formula & symmetry & method & mean imaginary part of the interband dielectric function from 800 to 2500 nm \\
\hline
Au$_{6}$Bi$_{2}$Si & P$\bar{6}$m2 & ML-DFT-r2SCAN & 53.7 \\
Ni$_{2}$Os$_{3}$ & P4/mmm & ML-DFT-r2SCAN & 83.2 \\
LaYHf2C2 & Pmmn & ML-DFT-r2SCAN & 25.6 \\
Pt$_{3}$SrZn$_{2}$ & P6/mmm & ML-DFT-r2SCAN & 24.4 \\
ZrTaCu & Fddd & ML-DFT-r2SCAN & 58.7 \\
CuNi$_{6}$Ta & P4/mmm & ML-DFT-r2SCAN & 50.2 \\
ScY$_{6}$Zn$_{2}$ & P$\bar{3}$1m & ML-DFT-r2SCAN & 36.2 \\
Al$_{2}$Ca$_{4}$Sr & Cmmm & ML-DFT-r2SCAN & 26.7 \\
Ca6Pd5 & Immm & ML-DFT-r2SCAN & 41.8 \\
BaAu4In3 & P4/mmm & ML-DFT-r2SCAN & 42.4 \\
Ag$_{4}$Cu$_{3}$Pd$_{2}$Si$_{4}$Zn$_{6}$ & P4mm & ML-DFT-r2SCAN & 37.9 \\
Ag5Mn2Sn2 & P-1 & ML-DFT-r2SCAN & 50.2 \\
Al$_{4}$Co$_{3}$PtY$_{2}$ & P$\bar{4}$m2 & ML-DFT-r2SCAN & 39.7 \\
Y3MnGa3Ge2 & P-62m & ML-DFT-r2SCAN & 27.6 \\
InIr$_{5}$Y$_{4}$ & P4/mmm & ML-DFT-r2SCAN & 50.6 \\
AlCa$_{2}$CoCu & P$\bar{6}$2m & ML-DFT-r2SCAN & 34.8 \\